Rough figures, taken from calculations and perturbed at random

According to approximate DFT-HSE06, Bi on Si's site next to C on Si's site in diamond cubic Si [Fd-3m] has a pairing energy (energy released on pairing) for Fermi energy at the valence band edge of -0.4 eV.
According to approximate DFT-HSE06, the N$_{O}$–N$_{O}$ center in monoclinic HfO$_{2}$ [P2$_{1}$/c, no. 14] has a (+2/+1) thermodynamic transition level above the valence band edge of 2.45 eV.
At the approximate DFT-HSE06 level, the Cl$_{C}$–V$_{C}$ center in 4H-SiC [P6$_{3}$mc, no. 186] shows a (+3/+2) thermodynamic transition level above the valence band edge of 0.78 eV.
At the approximate DFT-HSE06 level, Li on Ga's site next to Zn on Ga's site in β-Ga2O3 [C2/m] shows a pairing energy (energy released on pairing) for Li$_{Ga}^{•}$ + Zn$_{Ga}$′ -> (Li$_{Ga}$-Zn$_{Ga}$)$^{×}$ of 1.15 eV.
At the approximate DFT-HSE06 level, the Y$_{Zr}$–H$_{i}$ center in ZrSiO$_{4}$ [I4$_{1}$/amd, no. 141] shows a (0/-2) thermodynamic transition level below the conduction band edge of 1.74 eV.
At the approximate DFT-HSE06 level, the O$_{i}$–O$_{i}$ center in alpha-quartz SiO$_{2}$ [P3$_{2}$21, no. 154] shows a pairing energy (energy released on pairing) for neutral defects of 1.85 eV.
According to approximate DFT-HSE06, the Cl$_{O}$–O$_{i}$ center in monoclinic ZrO$_{2}$ has a pairing energy (energy released on pairing) for Cl$_{O}^{×}$ + O$_{i}$′′ -> (Cl$_{O}$-O$_{i}$)′′ of 0.32 eV.
According to approximate DFT-HSE06, the Hf$_{In}$–F$_{i}$ center in bixbyite In$_{2}$O$_{3}$ [Ia$\bar{3}$, no. 206] (remark: Hf_In–F_i can rearrange into a lower defect; F_i can rearrange into a lower defect) has a pairing energy (energy released on pairing) for neutral defects of 1.52 eV.
According to approximate DFT-HSE06, Al on Zn's site next to N on O's site in InGaZnO4 [P2/m] (an ordered alloy) has a pairing energy (energy released on pairing) for neutral defects of 1.67 eV.
At the approximate DFT-HSE06 level, the La$_{Hf}$–Y$_{Hf}$ center in hafnon (HfSiO$_{4}$) shows a pairing energy (energy released on pairing) for La$_{Hf}$′ + Y$_{Hf}$′ -> (La$_{Hf}$-Y$_{Hf}$)′′ of 0.07 eV.
According to approximate DFT-HSE06, the Ca$_{Al}$–Hf$_{Al}$ center in α-Al$_{2}$O$_{3}$ [R$\bar{3}$c, no. 167] has a (+2/+1) thermodynamic transition level below the conduction band edge of 7.7 eV.
According to approximate DFT-HSE06, the point defect As$_{N}$ in AlN (remark: As_N can rearrange into a lower defect) has a (+2/+1) thermodynamic transition level above the valence band edge of 0.94 eV.
At the approximate DFT-HSE06 level, Al on Hf's site next to Sr on Hf's site in HfZrO4 [Pc] (an ordered alloy) (remark: the host may rearrange around Al_Hf–Sr_Hf(-1)) shows a (-1/-3) thermodynamic transition level above the valence band edge of 1.82 eV.
According to approximate DFT-HSE06, Pt migration by the interstitial mechanism in BN [P63/mmc] (hexagonal, charge 0) has a barrier to migration along the (0 0 1) plane of 0.04 eV.
At the approximate DFT-r2SCAN level, Sb$_{i}$ diffusion in cuprite Cu$_{2}$O (q = +1) (remark: The lowest form's or the saddle's largest moves, in the smaller cell and then in HSE06, add up to over 0.8 Å, so HSE06's value is less sure; In HSE06, in the smaller cell, the end of a hop relaxed to below the form that HSE06's barrier counts from, so that barrier may be too low by about 0.2 eV) shows a barrier to long-range migration in three dimensions of 1.12 eV.
According to approximate DFT-HSE06, Sn$_{i}$ diffusion in GaP (q = +2) has a barrier to long-range migration in three dimensions of 1.26 eV.
According to approximate DFT-HSE06, the Be$_{Ga}$–V$_{N}$ center in GaN has a pairing energy (energy released on pairing) for Be$_{Ga}$′ + V$_{N}^{•}$ -> (Be$_{Ga}$-V$_{N}$)$^{×}$ of 1.38 eV.
At the approximate DFT-HSE06 level, F on O's site next to interstitial O in hexagonal La2O3 [P-3m1] (remark: the host may rearrange around F_O–O_i(+1)) shows a pairing energy (energy released on pairing) for F$_{O}^{•}$ + O$_{i}^{×}$ -> (F$_{O}$-O$_{i}$)$^{•}$ of -0.32 eV.
At the approximate DFT-r2SCAN level, N migration by the vacancy mechanism in GaAs [F-43m] (zinc-blende, on As's site, paired with a vacancy of As, charge +1) shows a barrier to long-range migration in three dimensions of 2.42 eV.
According to approximate DFT-r2SCAN, H$_{i}$ diffusion in Cu has a barrier to long-range migration in three dimensions of 0.07 eV.